The numbers that follow are not calculations or measurements: all are machine-learned estimates of what the specified method would give. Some random noise has been added.

In the ML-r²SCAN description of a layer of CuZn (110) on a substrate of GaN (10-10) with nitrogen at a coverage of 0.19 ML sandwiched between them (remark: not checked against measurements), the relaxed separation energy per unit area is 1.49 J/m^2.
The ML-r2SCAN+rVV10 number for the relaxed work of separation of Cu (111) in contact with NiSi (011) across an interface containing carbon at 0.54 monolayer coverage (remark: this method has passed no lab check, and failed one on pairs that react) is 2.34 J/m^2.
With exchange and correlation described by ML-r²SCAN, the relaxed separation energy per unit area for an overlayer of Bi (0001) on baddeleyite-type ZrO₂ (001) with hydrogen at 1.67 monolayer coverage at the buried interface (remark: not checked against measurements) is 0.1 J/m^2.
The entry for Co (0001) deposited over 10.7 atoms of fluorine per square nanometre on Ta₃N₅ (011) (remark: this method failed its lab check) records the ML-r2SCAN+rVV10 work of separation as 1.2 J/m^2.
ML-r²SCAN relaxed work of separation (impurity left on the energetically preferred surface) for Bi (0001) bonded to PtSi (111) with 2.00 ML of aluminum in between (remark: not checked against measurements): 0.68 J/m^2.
The ML-r2SCAN+rVV10 functional places the relaxed work of separation (impurity left on the energetically preferred surface) for the W (110)/CaO (110) junction incorporating oxygen at a coverage of 2/3 ML (remark: this method failed a lab check: a work of adhesion's change between two substrates) at 1.33 J/m^2.
The ML-r²SCAN number for the work of separation (relaxed, with the impurity staying on whichever surface gives the lower energy) of TaN-ended tungsten carbide-type TaN (10-11) coated with K (110), with 12.9 atoms of fluorine per square nanometre at the boundary (remark: not checked against measurements) is 0.1 J/m^2.
The work of separation (relaxed separated slabs minus the joined interface, per unit area, with the impurity on its preferred side) obtained with ML-r²SCAN for MgO (001) covered first with 3.8e14 atoms/cm² of aluminum and then with Au (001) (remark: not checked against measurements) is 0.4 J/m^2.
The ML-r²SCAN relaxed work of separation for the Nb (110)/N-ended Ta₂N (-12-11) interface after the addition of a sheet density of 8.8e14 manganese atoms per cm² (remark: not checked against measurements) is 4.1 J/m^2.
[ML-r²SCAN] The work of adhesion (energy per area to part the interface into relaxed surfaces, leaving the impurity where the energy is lower) for Pt (111) on polar orthorhombic hafnia-type ZrO₂ (210) with 1.7e14 carbon atoms per square centimetre between them (remark: not checked against measurements) is 1.0 J/m^2.
Estimated impurity-modified work of separation for Au (111) on Sc₂O₃ (110) with 9.5e14 oxygen atoms per square centimetre trapped beneath the film (remark: this method failed a lab check: a work of adhesion's change between two substrates) (ML-r2SCAN+rVV10): 1.7 J/m^2.
For an overlayer of Os (0001) on PtCoO₂ (01-12) with 1/4 ML of sulfur at the buried interface (remark: this method has passed no lab check, and failed one on pairs that react), the ML-r2SCAN+rVV10 interfacial work of separation (both surfaces relaxed, impurity retained by the one that binds it more strongly) is 0.9 J/m^2.
As for Fe (110) deposited over silicon at a coverage of 0.38 ML on PtCoO₂ (11-20) (remark: this method has passed no lab check, and failed one on pairs that react), the work of separation after relaxation with ML-r2SCAN+rVV10 comes out at 3.3 J/m^2.
The ML-r²SCAN functional places the relaxed separation energy per unit area for B-ended ScB₂ (0001) covered first with 14.1 boron atoms per square nanometre and then with CoAl (110) (remark: not checked against measurements) at 3.06 J/m^2.
